Surrogate-model predictions

When orthorhombic MoO$_3$(100) on top of cubic GeTe(100) is calculated with ML-estimated r2SCAN+rVV10, the interfacial work of separation is 0.4 J m-2. We ran ML-estimated r2SCAN+rVV10 on RuAl(110) in contact with YSi(111) (remark: this method has passed no lab check, and failed one on pairs that react) and found that its interfacial work of separation is 3.1 J m-2. When cubic V$_3$Sb(110) on top of trigonal SiTe$_2$(10$\bar{1}$0) is calculated with ML-estimated r2SCAN+rVV10, the interfacial work of separation is 3.9 J m-2. We ran ML-estimated r2SCAN+rVV10 on cubic Pd(111) on top of orthorhombic Ru$_5$Si$_3$(100) and found that its interfacial work of separation is 4.2 J m-2.